Surrogate-model predictions

Formula	Space group	System	Theory	Remark	Result
cubic BAs	-	complex of hafnium replacing a boron atom and a Ti_B substitution	ML-estimated HSE06	shallow levels aren't counted	(+1/0) level measured from the valence band maximum 1.76 eV
rutile SnO2	-	Al on Sn's site next to interstitial Cu	ML-estimated HSE06	shallow levels aren't counted	transition level above valence band (+2/+1) 0.62 eV
wurtzite BeO	-	Li_Be-Mg_Be pair	surrogate HSE06	shallow levels aren't counted	(+1/0) level measured from the valence band maximum 0.4 eV
bulk 2H-WSe2	-	complex of N substituting for Se and Si on the Se site	ML-estimated HSE06	shallow levels aren't counted	thermodynamic -2/-3 level above the valence band 1.39 eV
c-In2O3	-	single Fe atom replacing In in the first coordination shell of a single Ga atom replacing In	ML-HSE06	shallow levels aren't counted	E(+2/+1) − E_VBM 0.18 eV
α-quartz GeO2	P3121	La on Ge's site next to Y on Ge's site	ML-estimated HSE06	shallow levels aren't counted	position of the 0/-1 level above the VBM 2.2 eV
SiGe, ordered as zinc blende (the real alloy is random)	-	Ni_i defect in the first coordination shell of B on the Ge sublattice	ML-predicted HSE06	shallow levels aren't counted	ε(0/-1) above the valence band maximum 0.41 eV
monoclinic HfO2	-	complex of a Re atom occupying a Hf site and a S_O substitution	ML-HSE06	shallow levels aren't counted	+1/0 level relative to the VBM 3.55 eV
4H-SiC	-	Te_Si substitutional defect as a nearest neighbour of Te on the C sublattice	ML-estimated HSE06	shallow levels aren't counted	position of the +1/0 level above the VBM 2.34 eV
zircon, ZrSiO4	-	Al on Si's site next to interstitial Fe	ML-estimated HSE06	shallow levels aren't counted	ε(+2/+1) referenced to the valence band edge 1.9 eV
cubic Sc2O3	-	N substituting for O adjacent to the Ni interstitial	estimated HSE06	shallow levels aren't counted	+1/0 thermodynamic level (from VBM) 2.94 eV
diamond cubic Si	Fd-3m	Se_Si-Co_i pair	ML-predicted HSE06	shallow levels aren't counted	E(+1/0) − E_VBM 1.02 eV
InGaZnO4	P2/m	single Zn atom replacing In immediately neighbouring Be substituting for Zn, an ordered alloy	estimated HSE06	shallow levels aren't counted	energy of the 0/-1 transition above the valence band top 0.78 eV
wurtzite AlN	P63mc	carbon interstitial beside a carbon atom occupying a nitrogen site	estimated HSE06	shallow levels aren't counted	+1/0 level, VBM-referenced 3 eV
HfZrO4	Pc	Be_Hf substitution beside substitutional As on the Hf sublattice, an ordered alloy	ML-predicted HSE06	shallow levels aren't counted	transition level above valence band (-3/-5) 5.03 eV
zinc-blende aluminium arsenide	-	interstitial vanadium atom adjacent to substitutional manganese on the aluminum site	ML-predicted HSE	shallow levels aren't counted	transition level above valence band (0/-1) 1.97 eV